Values estimated by a neural network for possibly hypothetical materials (not first-principles results).

When Fe14Zn19AlZr3Hf3 (space group Cmmm) is calculated with ML-r2SCAN meta-GGA, the estimated band gap is 0.00 eV. When C5H5OI3 (space group P-1) is calculated with ML-r2SCAN+rVV10, the elastic shear modulus is 5.0 GPa.